Estimated by a model fitted to DFT

Crystal  Space group  System  Functional  Remark  Result
Si2N2O  Cmc21  Ag on Si's site next to Li on Si's site  ML-estimated DFT-HSE06  shallow levels aren't counted  transition level above valence band (0/-1) 1.5 eV
alpha-Al2O3  -  titanium–silicon complex (Ti_Al–Si_O)  ML-DFT-HSE06  shallow levels aren't counted  transition level above valence band (+7/+5) 1.08 eV
ferroelectric orthorhombic HfO2  -  fluorine–carbon complex (F_O–C_Hf)  surrogate DFT-HSE06  shallow levels aren't counted  transition level above valence band (-5/-6) 5.92 eV
2H-WS2  P6_3/mmc  oxygen–scandium complex (O_i–Sc_W)  surrogate DFT-HSE06  shallow levels aren't counted  transition level above valence band (-1/-2) 0.81 eV
antiferrodistortive TiSrO3  -  zirconium–iron complex (Zr_Ti–Fe_Ti)  ML-DFT-HSE06  shallow levels aren't counted  transition level above valence band (+2/+1) 0.43 eV
beta-Si3N4  -  zirconium–sodium complex (Zr_Si–Na_Si)  ML-estimated DFT-HSE06  shallow levels aren't counted  transition level above valence band (-2/-3) 2.57 eV
hafnon (HfSiO4)  -  lutetium–barium complex (Lu_Hf–Ba_Hf)  surrogate DFT-HSE06  shallow levels aren't counted  transition level above valence band (-1/-2) 1.85 eV
4H-SiC  P63mc  vanadium (V, which isn't a vacancy) on Si's site next to vanadium (V, which isn't a vacancy) on Si's site  ML-DFT-HSE06  shallow levels aren't counted  transition level above valence band (0/-1) 2.03 eV
w-AlN  -  nitrogen–beryllium complex (N_i–Be_Al)  ML-predicted DFT-HSE06  shallow levels aren't counted  transition level above valence band (+1/0) 1.36 eV
diamond cubic Si  Fd-3m  nickel–lithium complex (Ni_i–Li_Si)  estimated DFT-HSE06  shallow levels aren't counted  transition level above valence band (0/-1) 0.53 eV
ZrHfO4  Pc  scandium–scandium complex (Sc_Zr–Sc_Hf), atomically ordered alloy  ML-predicted DFT-HSE06  shallow levels aren't counted  transition level above valence band (+2/+1) 0.43 eV
cubic diamond (C)  -  nitrogen–bismuth complex (N_C–Bi_C)  ML-predicted DFT-HSE06  shallow levels aren't counted  transition level above valence band (+2/+1) 1.7 eV
ZnGaInO4  P2/m  oxygen–potassium complex (O_i–K_In), atomically ordered alloy  ML-predicted DFT-HSE06  shallow levels aren't counted  transition level above valence band (+1/0) 0.63 eV
beta-Ga2O3  C2/m  antimony–sulfur complex (Sb_Ga–S_O)  surrogate DFT-HSE06  shallow levels aren't counted  transition level above valence band (+2/0) 3.28 eV
ZB InP  -  nickel–cadmium complex (Ni_i–Cd_In)  ML-DFT-HSE06  shallow levels aren't counted  transition level above valence band (0/-1) 0.78 eV
monoclinic ZrO2  P2_1/c  titanium–phosphorus complex (Ti_Zr–P_Zr)  ML-DFT-HSE06  shallow levels aren't counted  transition level above valence band (+1/0) 3.6 eV
h-BN  -  fluorine–bromine complex (F_N–Br_N)  ML-DFT-HSE06  shallow levels aren't counted  transition level above valence band (+4/+2) 1.16 eV
diamond-cubic Ge  -  pair made of vanadium at an interstitial site and a substitutional phosphorus atom  ML-estimated DFT-HSE06  shallow levels aren't counted  transition level above valence band (+1/0) 0.55 eV
zinc-blende ZnS  -  tungsten–strontium complex (W_Zn–Sr_Zn)  ML-DFT-HSE06  shallow levels aren't counted  transition level above valence band (0/-1) 3.04 eV
wurtzite ZnO  P6_3mc  zinc–arsenic complex (Zn_i–As_Zn)  ML-predicted DFT-HSE06  shallow levels aren't counted  transition level above valence band (+3/+2) 1.79 eV
zinc-blende AlAs  -  niobium–nitrogen complex (Nb_Al–N_As)  ML-estimated DFT-HSE06  shallow levels aren't counted  transition level above valence band (0/-1) 2.03 eV
cassiterite (SnO2)  -  indium–germanium complex (In_Sn–Ge_Sn)  ML-predicted DFT-HSE06  shallow levels aren't counted  transition level above valence band (+1/0) 0.26 eV
bixbyite In2O3  Ia-3  cadmium–bromine complex (Cd_In–Br_O)  estimated DFT-HSE06  shallow levels aren't counted  transition level above valence band (+4/+2) 0.38 eV
C-type Sc2O3  -  nitrogen–copper complex (N_O–Cu_Sc)  surrogate DFT-HSE06  shallow levels aren't counted  transition level above valence band (+4/+3) 0.23 eV